{"formula": "K0.5Ag0.5NbO3/KTa0.5Nb0.5O3 on YInO3(001)", "xc": "an ML model of a dielectric-dependent hybrid+SOC", "remark": "this method failed a lab check", "valence band discontinuity ΔEv (positive if higher in the first layer) [eV]": 0.3}
{"formula": "SrSn0.25Ti0.75O3/PbZr0.5Ti0.5O3 heterojunction on a (001) NaTa0.5Nb0.5O3 substrate", "xc": "an ML model of a dielectric-dependent hybrid+SOC", "remark": "this method failed a lab check", "valence band discontinuity ΔEv (positive if higher in the first layer) [eV]": -1.2}
{"formula": "SrHf0.5Sn0.5O3/BaTiO3 heterojunction on a (001) K0.5Na0.5TaO3 substrate", "xc": "an ML model of a dielectric-dependent hybrid+SOC", "remark": "this method failed a lab check", "valence band discontinuity ΔEv (positive if higher in the first layer) [eV]": -1.0}
{"formula": "β-AlGaO3/β-AlIn0.5Ga0.5O3 heterojunction on a (001) β-Ga2O3 substrate", "xc": "an ML model of a dielectric-dependent hybrid+SOC", "remark": "this method failed a lab check", "valence band discontinuity ΔEv (positive if higher in the first layer) [eV]": -0.2}
{"formula": "YInO3/SrSnO3 heterojunction on a (001) NdScO3 substrate", "xc": "an ML model of a dielectric-dependent hybrid+SOC", "remark": "this method failed a lab check", "valence band discontinuity ΔEv (positive if higher in the first layer) [eV]": 0.9}
{"formula": "β-In0.25Ga1.75O3/β-Al0.25In0.25Ga1.5O3 on β-Al0.75Ga1.25O3(−201)", "xc": "an ML model of a dielectric-dependent hybrid+SOC", "remark": "this method failed a lab check", "valence band discontinuity ΔEv (positive if higher in the first layer) [eV]": 0.0}
{"formula": "BaSn0.5Ti0.5O3/Ca0.5Pb0.5SnO3 heterojunction on a (001) SrSn0.25Ti0.75O3 substrate", "xc": "an ML model of a dielectric-dependent hybrid+SOC", "remark": "this method failed a lab check", "valence band discontinuity ΔEv (positive if higher in the first layer) [eV]": -1.1}
{"formula": "Na0.5Ag0.5TaO3/AgNbO3 heterojunction on a (001) SrSnO3 substrate", "xc": "an ML model of a dielectric-dependent hybrid+SOC", "remark": "this method failed a lab check", "valence band discontinuity ΔEv (positive if higher in the first layer) [eV]": -0.4}
{"formula": "β-Al1.5In0.5O3/β-Ga2O3 on β-Al0.25Ga1.75O3(001)", "xc": "an ML model of a dielectric-dependent hybrid+SOC", "remark": "this method failed a lab check", "valence band discontinuity ΔEv (positive if higher in the first layer) [eV]": -0.2}
{"formula": "β-(Al0.625Ga0.375)2O3/β-(Al0.75Ga0.25)2O3 heterojunction on a (001) β-Al1.5In0.25Ga0.25O3 substrate", "xc": "an ML model of a dielectric-dependent hybrid+SOC", "remark": "this method failed a lab check", "valence band discontinuity ΔEv (positive if higher in the first layer) [eV]": 0.1}
{"formula": "CaHfO3/La0.5Y0.5Al0.25Sc0.75O3 heterojunction on a (001) KTaO3 substrate", "xc": "an ML model of a dielectric-dependent hybrid+SOC", "remark": "this method failed a lab check", "valence band discontinuity ΔEv (positive if higher in the first layer) [eV]": -0.5}
{"formula": "NaTaO3/KTa0.25Nb0.75O3 heterojunction on a (001) SrTiO3 substrate", "xc": "an ML model of a dielectric-dependent hybrid+SOC", "remark": "this method failed a lab check", "valence band discontinuity ΔEv (positive if higher in the first layer) [eV]": -0.3}
{"formula": "CaHfO3/Ba0.5Sr0.5ZrO3 heterojunction on a (001) BaZr0.5Ti0.5O3 substrate", "xc": "an ML model of a dielectric-dependent hybrid+SOC", "remark": "this method failed a lab check", "valence band discontinuity ΔEv (positive if higher in the first layer) [eV]": 0.1}
{"formula": "PbTiO3/BaZr0.75Hf0.25O3 heterojunction on a (001) K0.5Na0.5NbO3 substrate", "xc": "an ML model of a dielectric-dependent hybrid+SOC", "remark": "this method failed a lab check", "valence band discontinuity ΔEv (positive if higher in the first layer) [eV]": 1.4}
{"formula": "β-AlIn0.25Ga0.75O3/β-(In0.125Ga0.875)2O3 heterojunction on a (001) β-Al0.75Ga1.25O3 substrate", "xc": "an ML model of a dielectric-dependent hybrid+SOC", "remark": "this method failed a lab check", "valence band discontinuity ΔEv (positive if higher in the first layer) [eV]": -0.2}
{"formula": "K0.5Na0.5TaO3/SrZr0.5Sn0.5O3 on Ba0.5Pb0.5TiO3(001)", "xc": "an ML model of a dielectric-dependent hybrid+SOC", "remark": "this method failed a lab check", "valence band discontinuity ΔEv (positive if higher in the first layer) [eV]": 0.5}